| crystal | theory | remark | formation energy E_f [eV per atom] |
|---|---|---|---|
| amorphous AsS | ML-r2SCAN+D3 | a learned potential made the glass | 0.0 |
| amorphous As80La20 oxynitride with 16% N | ML-r2SCAN | a learned potential made the glass | -2.0 |
| amorphous Al–Si–Ti–O (31.7 at.% Al, 5.8 at.% Si, 1.2 at.% Ti and 61.4 at.% O) | ML-r2SCAN | a learned potential made the glass | -3.1 |
| amorphous Al–Mg–Sr–O (21.4 at.% Al, 11.6 at.% Mg, 11.6 at.% Sr and 55.4 at.% O) | ML-r2SCAN | a learned potential made the glass | -3.1 |